Estimates, from a fitted model

# ML-estimated band gap [electron-volts]; ML-estimated formation enthalpy [eV/atom]
Cs$_2$AgBi$_{0.2}$Sb$_{0.8}$Br$_6$: 2.14 -1.23
K$_2$Si$_3$ (potassium silicide) (#69): 1.28 -0.13
La$_3$Al$_3$Zn$_3$Ag$_4$Te$_{14}$: 1.23 -0.80
Ga0.8In1.2S3: 2.65 -0.86
Fm-3m TeSn0.1In0.9: 0.60 -0.38
Nd$_2$Mo$_2$S$_7$ (neodymium molybdenum sulfide): 1.00 -1.50
Cu$_3$NbS$_{2.74}$O$_{1.26}$: 2.40 -0.93
GaP$_{0.2}$Sb$_{0.8}$: 0.87 -0.27
NaCs$_3$Se$_2$ (sodium cesium selenide): 2.88 -1.31
SrErAgS$_3$ (strontium erbium silver sulfide): 2.70 -1.84
Ba$_{3.75}$Sr$_{0.25}$Bi$_2$O (barium strontium bismuth oxide): 0.56 -1.59
Zn0.75Mn0.25Ga2Se4: 2.41 -0.80
ReC$_2$Br$_2$S$_2$: 1.87 -0.08
Fe$_{1.95}$Sr$_{0.05}$SiO$_4$ (#227): 2.71 -2.22
NiTeAu2O4: 2.01 -0.71
In$_{0.2}$Ga$_{0.8}$P$_{0.08}$As$_{0.92}$ (#160): 1.22 -0.40
Ir$_{0.37}$Cr$_{0.63}$O$_2$ (iridium chromium oxide): 0.50 -1.57
Ga$_{0.8}$In$_{0.2}$Se (gallium indium selenide): 1.87 -0.75
Ga5.7Al0.3Te10Sn: 1.13 -0.48
AgGa0.9In0.1Te2: 1.26 -0.32
NaLaGe$_2$O$_6$ (#26): 4.78 -2.53
NaTa3(BiO3)4: 3.41 -2.18
CeZn$_3$As$_3$ (cerium zinc arsenide): 0.33 -0.66
PbGaCrO$_4$ (lead gallium chromium oxide): 2.38 -1.97
Ga$_{0.71}$In$_{0.29}$As$_{0.87}$Sb$_{0.13}$: 0.82 -0.34
RbPbI$_{1.5}$Br$_{1.5}$ (#62): 2.23 -1.21
AgTi$_{0.8}$Sn$_{0.2}$F$_5$ (silver titanium tin fluoride): 3.47 -2.72
CuGa$_{0.96}$Rh$_{0.04}$SSe: 2.04 -0.65
Yb$_{1.2}$Gd$_{0.8}$O$_3$ (ytterbium gadolinium oxide): 4.53 -3.78
LuMn3CoW2O12: 2.24 -2.35
LiGdSn$_6$Te$_3$Cl$_{22}$: 2.59 -1.21
KTi2BiO5.76Se0.24: 2.91 -2.60